A fitted model's guesses for materials that may not exist

## Cd2RhF6 in P42/mnm, neutral Cd vacancy, Cd-rich
ML-r²SCAN results
E<sub>form</sub>: 1.7 eV

## La<sub>6</sub>TaO<sub>12</sub> in R-3, V<sub>La</sub><sup>×</sup>, La-rich
ML-r²SCAN results
E<sub>form</sub>: 11.2 eV

## Re<sub>2</sub>Sb<sub>4</sub>O<sub>13</sub> in P-1, V<sub>Sb</sub><sup>×</sup>, Sb-rich
ML-r²SCAN results
E<sub>form</sub>: 5.3 eV

## Zr<sub>3</sub>Al<sub>2</sub>Ba in P4<sub>1</sub>32, V<sub>Ba</sub><sup>×</sup>, Ba-rich
ML-r²SCAN results
E<sub>form</sub>: 1.5 eV

## sodium tantalate in P-1, V<sub>O</sub><sup>×</sup>, O-rich
ML-r²SCAN results
E<sub>form</sub>: 6.2 eV

## Y<sub>4</sub>IrZn<sub>3</sub> in Im-3m, V<sub>Y</sub><sup>×</sup>, Y-rich
ML-r²SCAN results
E<sub>form</sub>: 2.1 eV

## BeCd<sub>7</sub>P<sub>16</sub> in R-3m, V<sub>Cd</sub><sup>×</sup>, Cd-rich
ML-r²SCAN results
E<sub>form</sub>: 2.1 eV

## NbIr in Pmma, neutral Ir vacancy, Ir-rich
ML-r²SCAN results
E<sub>form</sub>: 3.2 eV

## ZrAg<sub>3</sub> in Pmmn, V<sub>Ag</sub><sup>×</sup>, Ag-rich
ML-r²SCAN results
E<sub>form</sub>: 1.2 eV

## Cs<sub>5</sub>V<sub>2</sub>Se<sub>6</sub> in P1, Vac<sub>Se</sub><sup>×</sup>, Se-rich
ML-r²SCAN results
E<sub>form</sub>: 3.3 eV

## Zr<sub>3</sub>Ta<sub>3</sub>N in Fd-3m, V<sub>N</sub><sup>×</sup>, N-rich
ML-r²SCAN results
E<sub>form</sub>: 4.2 eV

## LaRh<sub>3</sub>C<sub>2</sub> in P6/mmm, V<sub>La</sub><sup>×</sup>, La-rich
ML-r²SCAN results
E<sub>form</sub>: 2.7 eV

## FeAlO<sub>3</sub> in Pnma, V<sub>O</sub><sup>×</sup>, O-rich
ML-r²SCAN results
E<sub>form</sub>: 4.6 eV

## ZrNdTe in P4/nmm, V<sub>Nd</sub><sup>×</sup>, Nd-rich
ML-r²SCAN results
E<sub>form</sub>: 2.1 eV

## Y<sub>2</sub>SiS in Cmcm, V<sub>Si</sub><sup>×</sup>, Si-rich
ML-r²SCAN results
E<sub>form</sub>: 2.5 eV

## Ba4InIrO8 in Cmmm, neutral O vacancy, O-rich
ML-r²SCAN results
E<sub>form</sub>: 3.5 eV